intermetallic AlPdPt2 (001) [Pmmn, #59] / an ML model of the study of adsorption in HSE06 (starting from r²SCAN's structures) / H adsorption energy (HSE06) -0.58 eV
β-In0.25Al0.75GaO3/β-Ga0.75Al1.25O3, coherently strained to (001)-oriented β-Ga2O3 / an ML model of a dielectric-dependent hybrid+SOC (remark: this method failed a lab check) / valence-band offset (first layer minus the second layer) 0.16 eV
indium aluminum antimonide InAlSb2 [R3m, #160], Sb_i / ML-r²SCAN+rVV10 with HSE06 band edges (remark: further charges may be stable) / (0/1+) CTL above the VBM 0.33 eV
Cc Cu2SnS3(010) on P-3m1 BaMg2Sb2(0001) / ML-r²SCAN+rVV10 with HSE06 band edges / valence-band offset (film minus the substrate) -0.21 eV
barium calcium nickel arsenide Ba2CaNi9As11 [Cmcm, #63] / ML-r2SCAN / bare plasma frequency ω_pl 2.54 eV
Ni3YRbSb4O18 [Cc, #9] / ML-r²SCAN+rVV10 / hole effective mass 7.7 m_e
monolayer ZrS3 on Cu(110) / ML-r²SCAN+rVV10 with HSE06 band edges (remark: this method failed a lab check) / E_c − E_F at the interface 0.22 eV
Al0.8125Ga0.1875As/GaAs on GaAs0.6875P0.3125(110) / ML-HSE06+SOC (remark: this method failed a lab check) / conduction-band offset (second layer minus the first layer) 0.05 eV